Machine-learning estimates (not first-principles results)

[ML-r2SCAN with HSE06's shift] amorphous Sn66Hf34 oxide (remark: a learned potential made the glass; this method failed a lab check): predicted optical band gap (Tauc) = 3.14 eV
[ML-r2SCAN with HSE06's shift] amorphous Ta55Zn45 oxide (remark: a learned potential made the glass; this method failed a lab check): predicted optical band gap (Tauc) = 4.67 eV
[ML-r2SCAN with HSE06's shift] non-crystalline silicon boron niobium oxynitride (Si0.41B0.4Nb0.19O0.795N0.734) (remark: a learned potential made the glass; this method failed a lab check): predicted optical band gap (Tauc) = 3.42 eV
[ML-r2SCAN with HSE06's shift] non-crystalline AlLaOx (Al:La = 57:43) (remark: a learned potential made the glass; this method failed a lab check): predicted optical band gap (Tauc) = 5.78 eV
[ML-r2SCAN with HSE06's shift] amorphous Sb20As12Se63S5 (remark: a learned potential made the glass; this method failed a lab check): predicted optical band gap (Tauc) = 1.33 eV
[ML-r2SCAN with HSE06's shift] amorphous Al65Hf35 oxynitride with 25% N (remark: a learned potential made the glass; this method failed a lab check): predicted optical band gap (Tauc) = 4.34 eV
[ML-r2SCAN with HSE06's shift] non-crystalline B0.35Si0.34Al0.31Ox (remark: a learned potential made the glass; this method failed a lab check): predicted optical band gap (Tauc) = 7.00 eV
[ML-r2SCAN with HSE06's shift] non-crystalline Se0.45As0.19Si0.18S0.18 (remark: a learned potential made the glass; this method failed a lab check): predicted optical band gap (Tauc) = 2.08 eV